Approximate values: calculated results with some random noise added.

In the approximate HSE06 description of Sc at the Zr position complexed with F at the O position in monoclinic zirconium(IV) oxide, the binding energy (positive if they attract) (Fermi level at mid-gap) is 0.39 eV.
Approximate HSE06 | W at the In position complexed with Sn at the In position in monoclinic InGaZnO4 (indium gallium zinc oxide) (P2/m, an ordered alloy) (remark: Sn_In–W_In(+4) may not be converged; W_In(+3) may not be converged) | binding energy (positive if they attract) (Fermi level at the valence band's top) | about -1.10 eV
With approximate PBE0, the binding energy (positive if they attract) (Cl_O(+1) + v_Zn(-2) → Cl_O–v_Zn(-1)) for a Zn vacancy defect complexed with Cl at the O position in zincite (zinc monoxide) is 2.19 eV.
The predicted binding energy (positive if they attract) (Ga_Sn(-1) + v_O(0) → Ga_Sn–v_O(-1)) for an O vacancy defect complexed with Ga at the Sn position in tetragonal tin(II) oxide, using approximate HSE06, is 0.4 eV.
For an In vacancy defect complexed with Mg at the Zn position in monoclinic InGaZnO4 (indium gallium zinc oxide) (P2/m, an ordered alloy) (remark: the host may rearrange around Mg_Zn–v_In(0); Mg_Zn–v_In can rearrange into a lower defect; the host may rearrange around v_In(0)), the binding energy (positive if they attract) (Mg_Zn(0) + v_In(0) → Mg_Zn–v_In(0)) expected from approximate PBE0 is 0.16 eV.
